Surrogate-model predictions for known or invented materials (not simulated directly)

compound & space group & case & method & remark & acceptor ionization energy (0/−) [eV] \\
\hline
Cd2GeSiP4 & I-4 & F on P's site & ML-r²SCAN with HSE06 band edges & further charges may be stable & 1.48 \\
Th$_{2}$Ti$_{3}$Sn$_{3}$O$_{16}$ & I$\bar{4}$2m & niobium at the thorium position & ML-HSE06 hybrid DFT & further charges may be stable & 4.21 \\
CuMg$_{2}$AlS$_{4}$ & I$\bar{4}$2m & antisite magnesium on the aluminum sublattice & ML-HSE06 hybrid DFT & further charges may be stable & 0.56 \\
Be$_{15}$MoO$_{16}$ & I$\bar{4}$2m & hydrogen interstitial & ML-HSE06 hybrid DFT & further charges may be stable & 2.14 \\
Sc$_{2}$CaO$_{4}$ & I4$_{1}$/a & missing calcium atom & ML-HSE06 hybrid DFT & further charges may be stable & 0.78 \\
aluminum titanium oxide (AlTiO3) & R-3, #148 & Cr dopant on an Al site & ML-r²SCAN with HSE06 band edges & further charges may be stable & 2.34 \\
Al$_{2}$SiO$_{5}$ & P$\bar{1}$ & magnesium at the aluminum position & ML-HSE06 hybrid DFT & further charges may be stable & 0.74 \\
CaSr$_{2}$As$_{2}$ & P$\bar{3}$m1 & lithium at the strontium position & ML-HSE06 hybrid DFT & further charges may be stable & 0.13 \\
SiGa$_{2}$P$_{2}$ & P6$_{3}$/mmc & carbon at the phosphorus position & ML-r²SCAN with HSE06 band edges & further charges may be stable & 0.05 \\
ordered Ge$_{0.2}$Si$_{0.8}$ & I4$_{1}$/a & boron at the germanium position & ML-DD-RSH-CAM & further charges may be stable & 0.02 \\
CuBeGaSe$_{3}$ & Cm & nitrogen at the selenium position & ML-DD-RSH-CAM & further charges may be stable & 0.25 \\
AgGaTeSe & Cc & cadmium at the silver position & ML-r²SCAN with HSE06 band edges & further charges may be stable & 1.44 \\
Sr3CaHf4O12 & Pm & Fe on Hf's site & ML-r²SCAN with HSE06 band edges & further charges may be stable & 1.72 \\
RbKS & Pnma & phosphorus at the sulfur position & ML-r²SCAN+rVV10 with HSE06 band edges & further charges may be stable & 2.15 \\
Li$_{4}$Pr$_{2}$CuO$_{6}$ & Cmce & magnesium at the praseodymium position & ML-r²SCAN with HSE06 band edges & further charges may be stable; 4f levels left out & 0.90 \\
HfF$_{4}$ & P2$_{1}$/c & aluminum at the hafnium position & ML-HSE06 hybrid DFT & further charges may be stable & 1.77 \\
ordered Rb$_{1.5}$Na$_{1.5}$Sn$_{2}$BrF$_{6}$ & C2/c & missing fluorine atom & ML-DD-RSH-CAM & further charges may be stable & 4.27 \\
LiYMo$_{3}$O$_{8}$ & P3m1 & hydrogen interstitial & ML-HSE06 hybrid DFT & further charges may be stable & 2.36 \\
Cu3TaTe4 & P-43m & interstitial H & ML-DD-RSH-CAM & further charges may be stable & 0.91 \\
Mg$_{4}$TiN$_{4}$ & P$\bar{1}$ & chromium at the titanium position & ML-r²SCAN with HSE06 band edges & further charges may be stable & 2.77 \\
Li$_{6}$Si$_{2}$Se$_{7}$ & P2$_{1}$/c & missing silicon atom & ML-HSE06 hybrid DFT & further charges may be stable & 1.93 \\
BeCdSi2P4 & I-4 & Li on Cd's site & ML-HSE06 hybrid DFT & further charges may be stable & 0.07 \\
AgMg$_{2}$AlTe$_{4}$ & I$\bar{4}$2m & antisite silver on the magnesium sublattice & ML-HSE06 hybrid DFT & further charges may be stable & 0.46 \\
ZrO$_{2}$ & Pca2$_{1}$ & silver at the zirconium position & ML-HSE06 hybrid DFT & further charges may be stable & 1.17 \\
As$_{3}$O$_{4}$F & P2$_{1}$/c & missing fluorine atom & ML-r²SCAN with HSE06 band edges & further charges may be stable & 3.04 \\
CdS & F$\bar{4}$3m & rhodium at the cadmium position & ML-HSE06 hybrid DFT & further charges may be stable & 2.05 \\
KCuS & Pnma & phosphorus at the sulfur position & ML-r²SCAN+rVV10 with HSE06 band edges & further charges may be stable & 1.71 \\
BiF$_{5}$ & I4/m & lead at the bismuth position & ML-HSE06 hybrid DFT & further charges may be stable & 2.30 \\
ordered ZnSe$_{0.5}$S$_{0.5}$ & P3m1 & nitrogen at the sulfur position & ML-r²SCAN with HSE06 band edges & further charges may be stable & 0.12 \\
LuSiO2N & C2/c & Hf on Si's site & ML-r2SCAN meta-GGA & further charges may be stable & 5.30 \\
GaSe & P-6m2 & N on Se's site & ML-r²SCAN+rVV10 with HSE06 band edges & further charges may be stable & 0.21 \\
MgSiAsP & I2$_{1}$2$_{1}$2$_{1}$ & aluminum at the silicon position & ML-r²SCAN with HSE06 band edges & further charges may be stable & 0.13 \\